ML-r2SCAN meta-GGA predicts that Hf2Mn3Ge4B8 (R-3) has a shear modulus of 114 GPa.
ML-r²SCAN+rVV10 with HSE06 band edges gives Pm-3m HoTl(110) on P42/nmc ZrO2(100) (remark: this method failed a lab check; 4f levels left out) an n-SBH of 0.77 eV.